Surrogate-model predictions

When yttrium on the hafnium site paired with bromine on the oxygen site in polar orthorhombic HfO2 in Pca21, orthorhombic is calculated with ML-predicted HSE (remark: shallow levels aren't counted), the (+2/0) thermodynamic transition level above the valence band edge is 0.93 eV.